ML-r2SCAN+rVV10 with HSE06 band edges predicts that a CrBr3(0001)/GaP(111)B heterostructure, lattice match 2 has a VBO (CrBr3 − GaP) of -2.05 eV.
ML-r2SCAN+rVV10 with HSE06 band edges gives Fd-3m CoAl2O4(100) on Cmcm BaZnOS(010) a VBO (CoAl2O4 − BaZnOS) of -0.48 eV.
ML-r2SCAN+rVV10 with HSE06 band edges predicts that a BiOBr(001)/BaAgP(0001) heterostructure has a VBO (BiOBr − BaAgP) of -3.34 eV.
ML-r2SCAN+rVV10 with HSE06 band edges predicts that a ScAlN2(100) [wurtzite (11-20)]/GaAs(100) heterostructure has a VBO (ScAlN2 − GaAs) of -1.58 eV.
ML-r2SCAN+rVV10 with HSE06 band edges predicts that a CaS(100)/Rb2PbCl6(111) heterostructure has a VBO (CaS − Rb2PbCl6) of 1.79 eV.
ML-r2SCAN+rVV10 with HSE06 band edges gives C2/c BiO2(100) on Pnnm RuP2(101), fit 2 a VBO (BiO2 − RuP2) of -1.29 eV.
ML-r2SCAN+rVV10 with HSE06 band edges predicts that an As2Te3(001)/MgSb2O6(100) heterostructure has a VBO (As2Te3 − MgSb2O6) of 3.36 eV.
ML-r2SCAN+rVV10 with HSE06 band edges gives a Li2O(111)/InP(110) heterostructure a VBO (Li2O − InP) of -1.00 eV.
ML-r2SCAN+rVV10 with HSE06 band edges gives a ferroelectric orthorhombic HfO2(100)/hexagonal GaN(11-20) heterostructure a VBO (HfO2 − GaN) of -1.67 eV.
ML-r2SCAN+rVV10 with HSE06 band edges gives a CdTe(100)/TmOI(001) heterostructure (remark: 4f levels left out) a VBO (CdTe − TmOI) of 1.70 eV.
ML-r2SCAN+rVV10 with HSE06 band edges predicts that a GeSb2Te4(0001)/ZnGa2O4(111) heterostructure has a VBO (GeSb2Te4 − ZnGa2O4) of 1.59 eV.
ML-r2SCAN+rVV10 with HSE06 band edges predicts that a ZnCl2(110)/ZnGeN2(010) heterostructure, lattice match 2 has a VBO (ZnCl2 − ZnGeN2) of -1.52 eV.
ML-r2SCAN+rVV10 with HSE06 band edges gives an InAs(110)/BaO2(110) heterostructure, lattice match 3 a VBO (InAs − BaO2) of 1.52 eV.
ML-r2SCAN+rVV10 with HSE06 band edges gives a MgF2(110)/Th2N2Te(103) heterostructure a VBO (MgF2 − Th2N2Te) of -6.35 eV.
ML-r2SCAN+rVV10 with HSE06 band edges predicts that F-43m ZnS(111)A on P4/nmm BaHfN2(001) has a VBO (ZnS − BaHfN2) of -0.96 eV.
ML-r2SCAN+rVV10 with HSE06 band edges gives Fm-3m BaSe(100) on I-42m Cu2WS4(001) a VBO (BaSe − Cu2WS4) of 1.39 eV.
ML-r2SCAN+rVV10 with HSE06 band edges predicts that a NaMgAs(001)/CuGaS2(110) heterostructure has a VBO (NaMgAs − CuGaS2) of 1.12 eV.
ML-r2SCAN+rVV10 with HSE06 band edges gives R-3m AgScO2(01-12) on F-43m InP(110) a VBO (AgScO2 − InP) of -1.22 eV.
ML-r2SCAN+rVV10 with HSE06 band edges gives an AlSb(110)/cubic CsPbBr3(100) heterostructure a VBO (AlSb − CsPbBr3) of 0.60 eV.
ML-r2SCAN+rVV10 with HSE06 band edges gives F-43m ScAuSn(100) on P21/c HfO2(11-1) a VBO (ScAuSn − HfO2) of 4.57 eV.
ML-r2SCAN+rVV10 with HSE06 band edges predicts that a PbS(110)/GaAs(110) heterostructure has a VBO (PbS − GaAs) of -0.26 eV.
ML-r2SCAN+rVV10 with HSE06 band edges predicts that a SrCu2O2(100)/MnS(100) heterostructure has a VBO (SrCu2O2 − MnS) of -0.69 eV.
ML-r2SCAN+rVV10 with HSE06 band edges predicts that a PtAs2(100)/rhombohedral MoS2(0001) heterostructure has a VBO (PtAs2 − MoS2) of 0.14 eV.
ML-r2SCAN+rVV10 with HSE06 band edges gives a LaCrO3(100)/AlF3(10-14) heterostructure a VBO (LaCrO3 − AlF3) of 4.42 eV.